Machine-learning estimates, not calculations

At the estimated r2SCAN+rVV10 level, monoclinic Nb6C5(110) on top of anosovite-type Ta3N5(001) (remark: this method failed a lab check: work of separation) shows a work of separation of 3.63 J/m².